Estimates, from a fitted model

For each compound: ML-estimated band gap [electron volts]; ML-estimated formation enthalpy [eV/atom]; ML-estimated highest phonon frequency ω_max [cm^-1]; ML-estimated Debye temperature [K]
In0.92Zr0.08AlAs2 = 1.53, -0.45, 368, 293
Fe2Ge0.15Si0.85O4 (No. 62) = 3.29, -2.14, 957, 502
K6Se4SrTe6Zn6 = 2.30, -1.06, 235, 180
AgInRb2Br6 = 2.41, -1.35, 199, 146
Ba4Sb3S7.2O0.8Cl = 2.18, -1.57, 520, 207
Yb2TeO6 = 3.93, -2.74, 771, 401
SnAlGaS4 (No. 4) = 2.63, -0.93, 474, 269
CsLuMgTe3 = 2.13, -1.37, 216, 144
Cs2Zn3Te4 = 2.71, -0.86, 203, 153
ZnRbSbS3 = 2.40, -0.87, 373, 192
Er2(WO4)3 = 3.91, -2.75, 976, 298
Gd2K2O5SrTe3 = 1.84, -2.30, 524, 234
Ge0.2Sn0.8S = 1.28, -0.49, 311, 223
BaZrS0.48Se2.52 = 1.32, -1.93, 323, 229
Ir2PrBa3O9 = 0.40, -2.33, 716, 312
PCo0.2Os0.8S = 1.02, -0.58, 536, 488
Ho0.8Tm0.2CrO3 = 3.16, -3.22, 720, 529
KSbSeO6 = 3.61, -1.40, 841, 339
ZnTb2Se1.7Te2.3 (No. 121) = 1.16, -1.48, 210, 199
Hg2Li9Te5Cl3O19 = 3.37, -1.60, 794, 312
Bi2Te2.9Se0.1 = 0.19, -0.16, 138, 161
Cu0.55Ga0.7Ge0.3S2 = 2.40, -0.70, 411, 321
In0.89Ni0.11TaO4 (P2/c) = 4.50, -2.63, 837, 449
Ag2Se0.96O0.04 = 0.36, -0.13, 232, 154
Cu2Zn0.93Cd0.07SnS4 = 1.50, -0.59, 356, 305
HGa(CO)4 = 3.68, -0.84, 3102, 308
Rb0.5Na0.5MgAs = 1.26, -0.77, 298, 283
CsCuBr2.8K0.2 = 1.79, -1.27, 225, 127
Sr3.6Ca0.4PtO6 (No. 167) = 2.51, -2.55, 602, 386
EuKGeO4 = 3.31, -2.61, 792, 329
InCu2KTe3 = 1.15, -0.50, 199, 164
CuAg2O2 (C2/m) = 1.03, -0.42, 570, 194